Surrogate-model predictions

Calculations on a nearest-neighbor $\mathrm{Ag_{Si}}$–$\mathrm{N_{Si}}$ pair in diamond cubic silicon with ML-DFT-HSE06 yield a binding energy (positive if they attract) (between neutral defects) of 1.88 eV.

Calculations on a nearest-neighbor $\mathrm{Ga_{In}}$–$\mathrm{K_{i}}$ pair in c-indium oxide with surrogate DFT-HSE06 yield a binding energy (positive if they attract) (Ga_In(0) + K_i(+1) → Ga_In–K_i(+1)) of 0.26 eV.

Calculations on a nearest-neighbor $\mathrm{Be_{Zn}}$–$\mathrm{F_{i}}$ pair in IGZO (P2/m) (ordered alloy phase) with surrogate DFT-HSE06 yield a binding energy (positive if they attract) (Fermi level at mid-gap) of 0.21 eV.

Calculations on a nearest-neighbor $\mathrm{Sr_{Ge}}$–$\mathrm{W_{Ge}}$ pair in α-quartz germanium dioxide with ML-DFT-HSE06 yield a binding energy (positive if they attract) (Fermi level at the host's own trapped hole's level) of -0.84 eV.